1. LiGa3P2Se2 (space group P-4m2): ML-r2SCAN+rVV10 lattice contribution to the thermal conductivity at 300 K (directional average, single isotope per element, r2SCAN + BTE) 23.1 W/(m K)
2. UCdMg2O6 (space group P-1, No. 2), evaluated at temperature T = 300 K: ML-r2SCAN isotopically pure κph 3.7 W/(m K)
3. Al2Ag2GeS6 (space group C2/m, No. 12): ML-r2SCAN lattice contribution to the thermal conductivity at 300 K (directional average, single isotope per element, r2SCAN + BTE) 3.6 W/(m K)
4. ordered Mg0.5Hg0.5TeS3 (space group R3c, No. 161), evaluated at temperature T = 300 K: ML-r2SCAN isotopically pure κph 0.81 W/(m K)